ML estimates for possibly hypothetical materials:

We ran ML-r2SCAN shifted to the HSE06 gap on Zn7O2(PO6)(PO4) (Imma) and found that its long-wavelength refractive index is 1.80.
When InEuTeO6 (P-31c) is calculated with ML-r2SCAN meta-GGA, the vibrational free energy at 298 K is 37 meV atom⁻¹.